At the ML-r²SCAN level, Cs2RuOF4 in Pbam shows a predicted bandgap of 1.17 eV.
At the ML-r²SCAN level, the (110) magnesium pyrovanadate surface in #12 (from the bulk band edges) shows an IP of 7.95 eV.
At the ML-r²SCAN level, CaYPdHf in Amm2 shows a free-carrier plasma frequency of 2.33 eV.
According to ML-HSE06, the (101) In1 P2 Sc1 surface in #122 (from the bulk band edges) has an IP of 5.36 eV.
According to ML-r²SCAN, V3Pt on AlAs(110) has an interfacial energy per unit area (γ_int) of 1.15 J m⁻².
At the ML-r²SCAN level, Ca1 Li4 O8 Si2 Sr1 in #57 (remark: without LO-TO splitting) shows a highest Γ-point phonon frequency of 1004 1/cm.
According to ML-r2SCAN+rVV10, the interface between Au(001) and B-terminated CuAl2-structured W2B(001) (remark: this method failed a lab check) has a reversible work per unit area to separate the interface into two free surfaces of 2.79 J m⁻².
At the ML-r2SCAN+rVV10 with HSE06 band edges level, P42/nmc Zn3P2(100) on P42/mnm SnO2(100), fit 2 shows an Ev(film) - Ev(substrate) of 3.14 eV.
At the ML-HSE06 + SOC level, In0.4375Al0.1875Ga0.375As/In0.25Al0.375Ga0.375As on InP(001) (remark: this method failed a lab check) shows an Ev(first layer) - Ev(second layer) of 0.02 eV.
At the ML-r2SCAN+U and HSE06 level, Cd1 Co2 O8 V3 in #43 shows a static relative permittivity of 14.8.
According to ML-r2SCAN+rVV10 with HSE06 band edges, N incorporated on the Se sublattice in Cd2 Se1 Te2 Zn1 in #36 (optimal growth conditions for forming the defect) (remark: further charges may be stable) has an E_form (EF at midgap) of 2.09 eV.
According to ML-r²SCAN, cesium tungstate in #62 has a r2SCAN electronic dielectric constant of 2.65.
According to ML-r²SCAN, the (111) diphosphorus pentoxide surface in #15 has a surface energy γ of 0.64 J m⁻².
According to ML-r²SCAN, SrCoCu2 in Pnma has a free-carrier plasma frequency of 2.42 eV.
At the ML-r²SCAN level, a neutral vacancy on the Te sublattice in Sb4 Sc8 Te3 in #12 (under tellurium-rich conditions) shows a formation enthalpy of 3.85 eV.
At the ML-r²SCAN level, B4 Ba1 C2 Sc1 in #55 shows a modulus of rigidity (G) of 102 GPa.
At the ML-r²SCAN level, Co1 Nb6 Sn2 in #189 shows a free-carrier plasma frequency of 2.69 eV.
At the ML-r2SCAN+rVV10 level, amorphous HfGaON (37.3 at.% Hf, 4.6 at.% Ga, 11 at.% O and 47 at.% N) (remark: a learned potential made the glass) shows a modulus of elasticity in tension of 169 GPa.
At the ML-r2SCAN+rVV10 level, amorphous SiHfBaON (21.4 at.% Si, 9.9 at.% Hf, 9.9 at.% Ba, 31.1 at.% O and 27.6 at.% N) (remark: a learned potential made the glass) shows a per-atom formation energy of -2.32 eV per atom.
At the ML-r²SCAN level, the (10-10) Co5 Sr1 surface in #191 shows a surface energy γ of 1.24 J m⁻².
At the ML-r2SCAN+rVV10 level, the (110) Cs1 Ga1 Te2 surface in #140 shows a surface energy γ of 0.27 J m⁻².
According to an ML model of a learned potential, amorphous Si39Al31Sc30 oxide has a ρ of 2.84 g/cm³.
According to ML-r2SCAN+rVV10 with HSE06 band edges, the interface between Cu3Au(111) and Ga2O3(01−12) (corundum type) has a barrier height ΦBn of 1.47 eV.
According to ML-r2SCAN+rVV10, Cs2 K2 P2 Se6 in #12 has a hole effective mass of 1.67 m0.
At the ML-r²SCAN level, Ge in dilute solid solution in rhodium metal in #225 shows a heat of solution with respect to the pure elemental solute of -0.80 eV.
At the ML-r2SCAN with hybrid band edges level, amorphous Sr0.6Nb0.4O1.6 on Si (remark: a learned potential made the glass; this method failed a lab check) shows an Ec(insulator) - Ec(semiconductor) of 1.04 eV.
According to ML-r2SCAN+rVV10 with HSE06 band edges, Pm-3m BaSnO3(100) on P2/c GdTaO4(001) (remark: 4f levels left out) has an Ev(film) - Ev(substrate) of 0.63 eV.
At the ML-r2SCAN+rVV10 and HSE06 level, TlFeSe2 in C2/m shows a static relative permittivity of 21.8.
At the ML-r²SCAN level, Al6 Ba5 O14 in #36 shows a r2SCAN electronic dielectric constant of 3.04.
According to ML-r2SCAN+rVV10 with HSE06 band edges, the interface between CoAl(110) and Sr-terminated orthorhombic perovskite-structured SrZrO3(101) has a barrier height ΦBn of 1.62 eV.
At the ML-r²SCAN level, amorphous boron silicon calcium oxide (B0.63Si0.27Ca0.1O1.585) (remark: a learned potential made the glass) shows a static relative permittivity of 4.59.
According to ML-HSE06, Cu2CoTa2O8 in C2/c has an ε_inf of 4.68.